Estimated by a model fitted to DFT

[ML-predicted r2SCAN+rVV10] hexagonal CdS(11-20)/RuGe(100) interface: ideal work of separation (W_sep) = 1.38 J m-2